Surrogate-model predictions

We ran ML-predicted r²SCAN+rVV10 on Mn2Au (001) [I4/mmm] deposited on ZrGeO4 (112) [I41/a] (remark: this method failed a lab check: work of separation) and found that its ideal work of separation is 2.23 J/m².
We ran ML-predicted r²SCAN+rVV10 on NbTe4 (100) [P4/mcc] deposited on HfC (100) [Fm-3m] and found that its ideal work of separation is 0.8 J/m².